triclinic PtP₁₀ (P1̄), paired Pt-on-P and P-on-Pt antisites, charge: 0 by ML-r2SCAN+rVV10 => formation energy of a close antisite pair 2.40 eV